Estimated by a model fitted to DFT

Task: estimate the ML-estimated HSE06 result for Cd substituting for Zr adjacent to Ba at a site normally held by Zr in Hf0.5Zr0.5O2 in hafnia's polar orthorhombic form, with Hf and Zr in alternate (001) planes (remark: shallow levels aren't counted).
Answer: transition level below conduction band (+1/0) 4.91 eV

Task: estimate the ML-estimated HSE06 result for a chlorine atom at an interstitial site beside silver in place of one silicon atom in silicon (remark: shallow levels aren't counted).
Answer: ε(0/-1) referenced to the valence band edge 0.9 eV

Task: estimate the ML-HSE06 hybrid DFT result for vanadium replacing Si adjacent to Co in an interstitial position in 4H-SiC (remark: shallow levels aren't counted).
Answer: E(2+/+) - E_VBM 0.66 eV

Q: What does ML-predicted HSE06 give for the 1NN complex of the P-on-C substitution with Bi substituting for C in diamond?
A: The energy released by the reaction Bi_C(-1) + P_C(+1) → Bi_C–P_C(0) is 0.49 eV.